ML estimates for known or invented materials (not first-principles results).

* Re3Tc on amorphous ZrO2: ML-r2SCAN (remark: a learned potential made the glass; this method failed a lab check) effective work function 4.2 eV
* orthorhombic Pd4Ni2Sc3 (space group Cmcm, No. 63): ML-r2SCAN, quasi-harmonic to first order mean linear thermal expansion at 300 K by r2SCAN 13 10⁻⁶/K
* Fe(110)/W-terminated W2B(001) interface: ML-r2SCAN+rVV10 (remark: this method failed a lab check) work of separation 5.5 J/m²
* tetragonal RhFeGe(100) surface (space group P4/nmm, No. 129): ML-RPBE adsorption energy of O by RPBE 0.1 eV
* Y2Ge6Te3Ir2Se3 (space group R-3): ML-r2SCAN electronic permittivity by r2SCAN 15
* monoclinic TiPdCl6 (space group C2/m, No. 12): ML-r2SCAN+rVV10 mean electron mass 3 m_e
* rhombohedral Hg3Ag6Ti3Cl16F8 (space group R3m, No. 160): ML-r2SCAN hole mass 4 m_e
* CuMnZnO4 (space group Imma): ML-PBEsol+U static permittivity 16
* trigonal Cu3CsS2(0001) surface (space group P-3m1, No. 164): ML-r2SCAN ionization energy 2.8 eV
* two-layer MnCl2 slab: ML-r2SCAN+rVV10 (remark: this method failed a lab check) work of separation 0.19 J/m²
* orthorhombic AlSbSe3 (space group Cmc21, No. 36): ML-r2SCAN energy of formation -0.6 eV/atom
* tetragonal GdRuO4 (space group I-4m2, No. 119): ML-HSE06 energy of formation -2.0 eV/atom
* RbPd3P (space group P6/mmm), (0001) surface: ML-r2SCAN adsorption energy of H by r2SCAN -0.2 eV
* monoclinic In2Ca5BaAs4P2 (space group P21/m, No. 11): ML-r2SCAN+rVV10 energy of formation -1.2 eV/atom
* Mo(110)/YOF(0001) interface: ML-r2SCAN+rVV10 with HSE06 band edges electron barrier 2.6 eV
* monoclinic NbBiBa2O6 (space group C2/m, No. 12): ML-r2SCAN estimated band gap 2.4 eV